Within ML-HSE06 + spin-orbit coupling, the interface of In₀.₃₁₂₅Al₀.₃₁₂₅Ga₀.₃₇₅As₀.₅Sb₀.₅ with Ga₀.₈₁₂₅In₀.₁₈₇₅Sb, pseudomorphic on InP(001) (remark: this method failed a lab check) is found to have a barrier height for holes going from In₀.₃₁₂₅Al₀.₃₁₂₅Ga₀.₃₇₅As₀.₅Sb₀.₅ to In₀.₁₈₇₅Ga₀.₈₁₂₅Sb of -0.58 eV.
Within ML-GGA-PBEsol, monoclinic Co₆NiPd (C2/m) is found to have a ρ(300 K) of 3.12 micro-ohm cm.
glassy aluminum-germanium-arsenic-sulfur (8 at.% Al, 46 at.% Ge, 18 at.% As and 28 at.% S) was studied in ML-HSE06 (remark: a learned potential made the glass), where its estimated bandgap energy with band tails omitted equals 1.79 eV.
triclinic Bi₂CuInO₆ (P1) was studied in ML-r²SCAN+D4, where its formation energy per atom equals -1.23 eV atom⁻¹.